Neural-network predictions for materials that may not exist:

Al<sub>5</sub>W<sub>3</sub>O<sub>12</sub> (space group P-1, triclinic)
functional: ML-r²SCAN
bulk modulus B<sub>0</sub>: 219 GPa

CrNi<sub>2</sub>Ru<sub>5</sub> (space group Cm, monoclinic)
functional: ML-r²SCAN
bulk modulus B<sub>0</sub>: 264 GPa

Sr<sub>3</sub>Cd<sub>2</sub>Bi<sub>2</sub>As<sub>2</sub> (space group C2/m, monoclinic)
functional: ML-r²SCAN+rVV10
bulk modulus B<sub>0</sub>: 40.4 GPa

CaMo<sub>2</sub>O<sub>5</sub>(SeO<sub>3</sub>)<sub>2</sub> (space group P-1, triclinic)
functional: ML-r²SCAN+rVV10
bulk modulus B<sub>0</sub>: 46.8 GPa

Cs2BaFe2MoI5F7 (space group Cm)
functional: ML-r²SCAN+U
bulk modulus B<sub>0</sub>: 19.1 GPa

Ta<sub>5</sub>Si<sub>2</sub>P<sub>2</sub> (space group Cmce, orthorhombic)
functional: ML-GGA-PBEsol
bulk modulus B<sub>0</sub>: 214 GPa

NiSc<sub>2</sub>O<sub>5</sub> (space group C2/m, monoclinic)
functional: ML-r²SCAN+U
bulk modulus B<sub>0</sub>: 166 GPa

SmMnAl<sub>2</sub>Si<sub>2</sub>Rh<sub>7</sub> (space group P-1, triclinic)
functional: ML-r²SCAN
bulk modulus B<sub>0</sub>: 181 GPa

Ca<sub>3</sub>ZrGe<sub>3</sub> (space group C2/m, monoclinic)
functional: ML-r²SCAN+rVV10
bulk modulus B<sub>0</sub>: 58 GPa

Tl<sub>2</sub>HgZrSe<sub>4</sub> (space group I-42m, tetragonal)
functional: ML-r²SCAN+rVV10
bulk modulus B<sub>0</sub>: 29.2 GPa

PdInGa (space group P63mc)
functional: ML-r²SCAN
bulk modulus B<sub>0</sub>: 98 GPa

NiIr<sub>4</sub>ZnGa<sub>2</sub> (space group P4/mmm, tetragonal)
functional: ML-r²SCAN
bulk modulus B<sub>0</sub>: 254 GPa

Y<sub>4</sub>Ge<sub>2</sub>C (space group I4/mmm, tetragonal)
functional: ML-r²SCAN
bulk modulus B<sub>0</sub>: 79 GPa

Hf8Ga4C3N (space group P-3m1)
functional: ML-r²SCAN
bulk modulus B<sub>0</sub>: 153 GPa

Sr2Ir3NiAs4 (space group P-4m2)
functional: ML-r²SCAN
bulk modulus B<sub>0</sub>: 127 GPa

Ca<sub>9</sub>Zn<sub>9</sub>Sn<sub>8</sub>Pt<sub>3</sub>Au<sub>6</sub> (space group P-62m, hexagonal)
functional: ML-r²SCAN
bulk modulus B<sub>0</sub>: 70 GPa